According to ML-r2SCAN with HSE06's shift, amorphous Ge76In13As11 oxide (remark: a learned potential made the glass; this method failed a lab check) has a predicted E_Tauc of 4.15 eV.
According to ML-DFT (r2SCAN), monoclinic Mo4AgInN2 (P2/m, no. 10) has a shear modulus G of 75 GPa.
At the ML-DFT (PBEsol) level, hexagonal Mo5Np3S (11-22) (P63/mcm, no. 193) shows a surface energy per unit area of 2.10 J/m2.
According to ML-r2SCAN with HSE06's shift, amorphous niobium lanthanum tantalum silicon oxide (La/(Nb+La+Ta+Si) = 0.09, Ta/(Nb+La+Ta+Si) = 0.09, Si/(Nb+La+Ta+Si) = 0.04) (remark: a learned potential made the glass; this method failed a lab check) has a predicted E_Tauc of 4.24 eV.